Rough figures, taken from calculations and perturbed at random

crystal	symmetry	system	theory	remark	result
m-HfO2	-	interstitial F next to interstitial H	approximate HSE06	F_i–H_i can rearrange into a lower defect; F_i can rearrange into a lower defect	defect-pair binding energy for F_i(-1) + H_i(-1) → F_i–H_i(-2) -0.1 eV
silicon	-	complex of a single Te atom replacing Si and one Cl atom in an interstitial position at nearest-neighbour separation	approximate HSE06	-	binding energy for E_F pinned at mid-gap 0.75 eV
wurtzite AlN	P63mc	B occupying one Al site directly beside S on the N sublattice	approximate HSE06	-	neutral complex dissociation energy 1.23 eV